All results below come from a machine-learned surrogate that estimates what the named method would give; none is a calculation or measurement. Some random noise has been added.

For reference, the surrogate DFT (r2SCAN) best-site segregation energy for Al occupying one Si site at the interface of a-HfO2 on silicon(001) (remark: an idealized interface; a learned potential made the glass) is -0.98 eV.
Q: What is the surrogate DFT (r2SCAN) relaxed adhesion energy (work per area to split the interface, minimized over which surface keeps the impurity) for gold(001)/Fe2P-structured palladium silicide (0001) with 0.69 ML of C between film and substrate (remark: not checked against measurements)? A: 0.8 J m⁻².
We report the surrogate hybrid DFT (HSE06) complex binding energy (isolated defects minus complex) for neutral defects for a defect pair of a substitutional tellurium impurity at the sulfur site and a carbon interstitial defect in molybdenite (MoS$_2$) (P6$_3$/mmc, no. 194) as about -0.3 eV.
The association energy for neutral pair from neutral constituents (energy cost of separating the pair) that surrogate hybrid DFT (HSE06) assigns to H on O's site next to interstitial Zr in rutile GeO2 (P42/mnm) is about 1.47 eV.
In the surrogate hybrid DFT (HSE06) description of the Fe-Li pair (Fe_Ge–Liᵢ) in germanium, the binding energy (positive if they attract) (between neutral defects) is 1.36 eV.
For cadmium(0001) in contact with M′-fergusonite-structured yttrium tantalate (-111) across an interface containing B at 1/2 monolayer coverage (remark: not checked against measurements), the relaxed separation energy per unit area expected from surrogate DFT (r2SCAN) is 0.4 J m⁻².
This section concerns the Cl_Se substitutional defect adjacent to a vacancy on the Se sublattice in ML tungsten diselenide, whose complex binding energy (sum of the two neutral formation energies minus that of the neutral pair) in surrogate hybrid DFT (HSE06) is about 1.2 eV.
The entry for Al in an interstitial position paired with Au in an interstitial position in diamond-cubic germanium (Fd-3m) records the surrogate hybrid DFT (HSE06) pair binding energy for neutral defects (positive if bound) as 1.6 eV.
Evaluating the pairing energy (neutral defects, > 0 is attractive) for Na(i)–Se(Si) in zinc-blende SiGe (chemically ordered alloy) with surrogate hybrid DFT (HSE06) gives 0.98 eV.
